Estimated by a model fitted to DFT

Q: What does surrogate r2SCAN+rVV10 give for Sn(101) grown on ZnF₂(100) (remark: this method failed a lab check: work of separation)?
A: The separation work is 0.4 J m⁻².

Q: What does surrogate r2SCAN+rVV10 give for V₃B₄(112) grown on Ru(101̄1)?
A: The separation work is 5.4 J m⁻².

Q: What does surrogate r2SCAN+rVV10 give for HfSi₂(010) grown on Ti₃O(0001)?
A: The separation work is 5.1 J m⁻².

Q: What does surrogate r2SCAN+rVV10 give for Cu₂GeTe₃(101) grown on cubic ZnS(111)B (remark: this method failed a lab check: work of separation)?
A: The separation work is 0.8 J m⁻².

Task: estimate the surrogate r2SCAN+rVV10 result for MgTe₂O₅(001) grown on Xe(110).
Answer: separation work 0.2 J m⁻²

Task: estimate the surrogate r2SCAN+rVV10 result for the Sr(111)–CuAl2-type Ta₂Si(112) interface (remark: this method has passed no lab check, and failed one on pairs that react).
Answer: ideal work of separation (W_sep) 1.9 J m⁻²

Task: estimate the surrogate r2SCAN+rVV10 result for Nb(100) grown on rhombohedral GeTe(112̄0) (remark: this method failed a lab check: work of separation).
Answer: separation work 3.2 J m⁻²

Task: estimate the surrogate r2SCAN+rVV10 result for Mo(100) grown on LaZn(110).
Answer: separation work 3.4 J m⁻²

Task: estimate the surrogate r2SCAN+rVV10 result for Ge(110) grown on CsPbF₃(110).
Answer: separation work 0.7 J m⁻²

Task: estimate the surrogate r2SCAN+rVV10 result for TbZn(111) grown on Cu(100).
Answer: separation work 2.7 J m⁻²

Q: What does surrogate r2SCAN+rVV10 give for HoRh(110) grown on Sr₂Ta₂O₇(010) (remark: this method failed a lab check: work of separation)?
A: The separation work is 1.3 J m⁻².

Task: estimate the surrogate r2SCAN+rVV10 result for LaPt₂(111) grown on GeS(100) (remark: this method failed a lab check: work of separation).
Answer: separation work 1.7 J m⁻²

Q: What does surrogate r2SCAN+rVV10 give for YNi₂(111) grown on Xe(110) (remark: this method failed a lab check: work of separation)?
A: The separation work is 0.2 J m⁻².

Q: What does surrogate r2SCAN+rVV10 give for the Sr(111)–α-MoB-type WB(110) interface (remark: this method has passed no lab check, and failed one on pairs that react)?
A: The ideal work of separation (W_sep) is 2.1 J m⁻².

Task: estimate the surrogate r2SCAN+rVV10 result for Fm-3m Li2S(110) on R-3 CaSnO3(10-14).
Answer: separation work 1.4 J m⁻²

Q: What does surrogate r2SCAN+rVV10 give for Pnma NiSi(011) on P-3m1 MgBr2(0001) (remark: this method failed a lab check: work of separation)?
A: The separation work is 0.3 J m⁻².